Crystal & Space group & Case & Functional & Result \\
\hline
Sr2BiTaO6 & P-1 & (011) slab & ML-r2SCAN & surface formation energy 0.70 J/m² \\
SrSbB & P4/nmm & - & ML-r2SCAN & bulk modulus 43.5 GPa \\